Surrogate-model predictions

1. Sn(110) (I41/amd)/Ba2SnO4(001) (I4/mmm): surrogate r2SCAN+rVV10 (remark: this method failed a lab check: work of separation) W_sep 0.66 J m-2
2. CuAu3(100) (Pm-3m)/Mo3B2(100) (P4/mbm): surrogate r2SCAN+rVV10 W_sep 3.77 J m-2
3. TiW(100) (Fd-3m) [bcc (100)]/Ca2AsI(10-14) (R-3m): surrogate r2SCAN+rVV10 (remark: this method failed a lab check: work of separation) W_sep 1.27 J m-2
4. FeNi3(110) (Pm-3m)/TaO2(100) (P42/mnm): surrogate r2SCAN+rVV10 W_sep 2.04 J m-2